Neural-network predictions for known or invented materials

[ML-r2SCAN, without spin-orbit coupling, over all directions] Cs2ZrBi2 (Ibam, #72): electron band mass = 1.54 m₀
[ML-r2SCAN] MgAg contact on InAs(001): areal energy density of the interface = 0.31 J/m^2
[ML-r2SCAN] Ti4AlIr2Au (Cmmm), (100) surface: vacuum work function = 4.31 eV
[ML-r2SCAN+rVV10 with HSE06 band edges] Ti(0001) on Si2N2O(110) (sinoite structure): barrier height ΦBn = 3.30 eV